Estimates, from a fitted model

Columns: ML-estimated bandgap [eV]; ML-estimated bulk modulus [GPa]; ML-estimated Debye temperature [K]
orthorhombic Na₀.₀₉Li₀.₉₁HgI₃ [Pnma, #62], 2.37, 14.9, 110
Cu₂ZnSn₀.₈₃Ge₀.₁₇S₄, 1.57, 73, 315
Ge₀.₆₁Sn₀.₃₉V₄S₈, 0.35, 78, 368
MoH6C2SOF2, 3.13, 13.9, 259
HfSnSbTe₄, 0.34, 32.3, 169
ZrSe₃I₆, 1.48, 11.5, 120
RbBiP₂O₆, 3.70, 38.1, 285
Cs₂Hg₃(SnS₄)₂, 2.60, 20.0, 147
Ba₅Ta₃.₂Ir₀.₈O₁₅, 1.91, 117, 342
Tl₂Te₃Mo₃O₁₆, 2.97, 40.0, 253
Rb7In3Co2S10, 2.13, 23.9, 188
TmO₃Cl₂, 4.45, 36.5, 232
Ba3Bi2Te6, 0.59, 32.2, 165
Cu₁.₉₉Zn₁.₀₃Sn₀.₂₄₇₅Ge₀.₇₄₂₅Se₄, 1.25, 65, 261
Rb2NaYI6, 3.70, 12.3, 119
Te0.99Se0.01, 0.35, 19.3, 152
TlCu₂BiS₂.₉₈Se₀.₀₂, 0.96, 40.6, 186
Ca₄Ge₀.₉₅Sn₀.₀₅N₄, 2.21, 95, 473
cubic CsBr₀.₉Cl₀.₁ [Pm3̄m, #221], 7.05, 16.0, 148
B₁.₈Se₀.₂H₃, 5.29, 13.2, 302
cubic In₀.₉Ga₀.₁P [P4̄3m, #215], 1.47, 70, 311
Dy0.04La0.96P, 0.46, 84, 305
Zn₃Al₂O₆, 4.33, 169, 546
Zn₀.₄OSe₀.₆, 3.74, 49.1, 294
Ga₀.₀₆V₁.₉₄O₅, 2.04, 70, 449
Li0.75Ag2.25TeBr, 1.23, 34.4, 141
In0.95Al0.05P, 1.48, 70, 307
AlBiSe, 0.96, 27.4, 162
EuCu3Ni4O12, 0.22, 198, 513
W0.9Nb0.1Se2, 1.39, 50, 224
Zn₀.₄Hg₀.₆F₂, 4.61, 84, 228
ZnGeAlN₃, 3.78, 186, 660